Rough figures, taken from calculations and perturbed at random

Crystal & Case & Functional & Remark & Defect-pair binding energy for Mo_In(+1) + F_i(-1) → Mo_In–F_i(0) [eV] \\
\hline
bixbyite In2O3 & one F atom in an interstitial position paired with Mo at a site normally held by In at nearest-neighbour distance & approximate HSE06 & F_i can rearrange into a lower defect & 0.87 \\